Estimates, from a fitted model

For each compound: ML-estimated band gap [eV]; ML-estimated mean atomic volume [Å³]
TmAl<sub>3</sub>Bi<sub>4</sub>O<sub>12</sub>: 3.50 13.02
KCeCdSe<sub>3</sub>: 2.28 30.0
Ho2S2O: 3.14 19.08
La<sub>4</sub>Fe<sub>2</sub>ClO<sub>12</sub>: 2.21 13.31
Al<sub>0.72</sub>In<sub>0.28</sub>P [F-43m, cubic]: 2.39 21.7
Be<sub>2</sub>CdSb<sub>2</sub>: 0.48 20.6
MgCd<sub>5.6</sub>Zn<sub>1.4</sub>O<sub>8</sub>: 2.72 13.06
Sr<sub>2</sub>CaGa<sub>2</sub>As<sub>4</sub>: 0.94 25.1
Al<sub>0.64</sub>In<sub>0.13</sub>Ga<sub>0.23</sub>Sb: 1.20 29.4
PbTe<sub>0.8</sub>Se<sub>0.2</sub>: 0.24 32.3
Zn<sub>2</sub>WSeO<sub>7</sub>: 4.37 13.76
CsIn0.91Al0.09O2: 3.42 19.62
K<sub>0.02</sub>Rb<sub>1.98</sub>Se: 2.36 42.8
Ba<sub>6</sub>Hf<sub>5</sub>Se<sub>16</sub>: 1.15 28.4
Al<sub>1.9</sub>In<sub>0.1</sub>ZnS<sub>4</sub>: 3.53 18.35
Rb2EuBi2Br10: 2.43 36.7
N<sub>0.97</sub>O<sub>0.03</sub>: 6.53 18.67
LiIn<sub>0.96</sub>SnO<sub>4</sub>: 3.83 11.72
Hg4Br7Cl: 3.30 31.7
Er<sub>0.61</sub>Y<sub>0.39</sub>MnO<sub>3</sub>: 1.25 11.89
Cr(NCO)<sub>2</sub>: 3.24 14.90
Li0.9Cs0.1Cl: 8.80 19.75
HfP<sub>2</sub>O<sub>7</sub>: 7.00 14.17
Sn<sub>0.6</sub>Mn<sub>0.4</sub>PSe<sub>3</sub>: 1.64 24.9
Li<sub>0.1</sub>Ba<sub>0.8</sub>Ge<sub>1.2</sub>Ga<sub>0.9</sub>N<sub>3</sub>: 3.25 14.11
DyClS: 3.53 25.5
LiI<sub>0.96</sub>Rh<sub>0.04</sub>: 4.38 27.2
Nb<sub>0.25</sub>Ta<sub>0.75</sub>Cu<sub>3</sub>Se<sub>4</sub>: 2.28 22.2
InP<sub>0.21</sub>Sb<sub>0.79</sub>: 0.25 32.1
Cs<sub>6</sub>Mn<sub>2</sub>S<sub>5</sub> [C2/m, monoclinic]: 2.82 35.6
CsSrAs: 1.32 38.4
SO: 3.51 19.49